Machine-learning estimates, not calculations

At the ML-r²SCAN+rVV10 level, Pd<sub>2</sub>Si(0001) [P-62m] covered by Ti<sub>2</sub>AlC(0001) [P6<sub>3</sub>/mmc] shows an ideal work of separation of 4.17 J/m^2.
According to ML-r²SCAN+rVV10, V<sub>3</sub>B<sub>4</sub>(001) [Immm] covered by LaMg<sub>3</sub>(110) [Fm-3m] has an ideal work of separation of 2.88 J/m^2.
At the ML-r²SCAN+rVV10 level, Mg<sub>4</sub>Nb<sub>2</sub>O<sub>9</sub>(0001) [P-3c1] covered by HoHg(110) [Pm-3m] (remark: this method failed a lab check: work of separation) shows an ideal work of separation of 1.55 J/m^2.
At the ML-r²SCAN+rVV10 level, CuInSe<sub>2</sub>(101) [I-42d] covered by ZnTe(110) [F-43m] shows an ideal work of separation of 0.34 J/m^2.